Surrogate-model predictions

Si2N2O in Cmc21, Ca on Si's site next to Li on Si's site by ML-estimated hybrid DFT (HSE06) → pairing energy (positive = bound) for neutral defects 2.57 eV
Si, substitutional Br atom paired with a substitutional Ge atom (Br_Si–Ge_Si) by estimated hybrid DFT (HSE06) → pairing energy (positive = bound) for Fermi level in the middle of the gap 0.21 eV
wurtzite AlN in P63mc, Zr on Al's site next to interstitial Cr by surrogate hybrid DFT (HSE06) → pairing energy (positive = bound) for Fermi level at the valence band maximum -1.44 eV
monoclinic HfO2 in P21/c, Lu on Hf's site next to interstitial N by surrogate hybrid DFT (HSE06) → pairing energy (positive = bound) for Fermi level at the conduction band minimum -0.39 eV
4H-SiC in P6₃mc, #186, C-site As paired with C-site N (As_C–N_C) by ML-hybrid DFT (HSE06) → pairing energy (positive = bound) for (As_C–N_C)⁺² formed from As_C⁺¹ + N_C⁺¹ -0.39 eV
cubic Sc₂O₃, O-site F paired with Sc-site Ti (F_O–Ti_Sc) by ML-hybrid DFT (HSE06) → pairing energy (positive = bound) for (F_O–Ti_Sc)⁻¹ formed from F_O⁰ + Ti_Sc⁻¹ 0.3 eV
alpha-Al₂O₃ in R3̄c, #167, Al-site Sn paired with the Al self-interstitial (Sn_Al–Alᵢ) by ML-predicted hybrid DFT (HSE06) → pairing energy (positive = bound) for neutral defects 4.31 eV
AlAs, Al-site Be paired with a Cu interstitial defect (Be_Al–Cuᵢ) by ML-predicted hybrid DFT (HSE06) → pairing energy (positive = bound) for (Be_Al–Cuᵢ)⁰ formed from Be_Al⁻¹ + Cuᵢ⁺¹ 0.67 eV